Sn3Ca2RaTe3O18 [I4_1/a] / ML-r²SCAN / electronic permittivity 3.64